hexagonal TiAs3Se6 (#182) by ML-r²SCAN => bulk modulus B 22 GPa
cubic AgZnMn4Mo8 (#216) by ML-r²SCAN => bulk modulus B 176 GPa
orthorhombic Ca2V3InO8 (#62) by ML-r2SCAN+U => bulk modulus B 156 GPa
Zn2MnO4 (P21/c) by ML-r²SCAN => bulk modulus B 165 GPa
orthorhombic Y7Cd2Te2 (#44) by ML-r²SCAN => bulk modulus B 56 GPa
Ag3VIr2 (P-3m1) by ML-r²SCAN => bulk modulus B 166 GPa
orthorhombic BaSr2Ge4 (#71) by ML-r²SCAN => bulk modulus B 45 GPa
monoclinic Cs2As4O11 (#12) by ML-r²SCAN => bulk modulus B 52 GPa
orthorhombic MgSiAs2 (magnesium silicon arsenide) (#33) by ML-r2SCAN+rVV10 => bulk modulus B 65 GPa
orthorhombic LiAg3PbS4 (#62) by ML-r²SCAN => bulk modulus B 44 GPa
orthorhombic Rh4VSb3 (#53) by ML-r²SCAN => bulk modulus B 156 GPa
tetragonal LaMg9Pt2 (#141) by ML-r²SCAN => bulk modulus B 59 GPa
triclinic BaCo2(PO4)2 (#2) by ML-r2SCAN+U => bulk modulus B 57 GPa
Co3NiSi5 (C2/c) by ML-r²SCAN => bulk modulus B 203 GPa
tetragonal Ti2Pt (#139) by ML-r²SCAN => bulk modulus B 175 GPa
Y2Hf3Zr3Co4Ru6 (Imm2) by ML-r²SCAN => bulk modulus B 158 GPa